Estimates, from a fitted model

Columns: ML-estimated energy gap [eV]; ML-estimated room-temperature thermal conductivity [W/(m K)]; ML-estimated static dielectric constant; ML-estimated high-frequency permittivity
Rb$_{0.08}$K$_{0.92}$Ag$_{3}$Se$_{2}$: 0.99 0.34 13.3 7.2
K$_{2}$S$_{0.99}$O$_{0.01}$: 2.06 3.5 6.0 2.97
BaO$_{4}$Y$_{2}$: 5.22 2.6 18.0 3.91
HgKSbSe$_{3}$: 1.70 0.46 18.3 7.2
Zn0.74Mn0.26GeO2: 2.76 2.1 11.1 4.47
Ag$_{7.98}$Cu$_{0.02}$GeS$_{6}$: 1.19 0.27 13.5 7.3
Li0.9H0.1Ba4CuO10C2 (I-42m): 2.61 1.8 11.8 3.47
AgAsO$_{5}$Ti: 2.71 1.7 19.8 4.26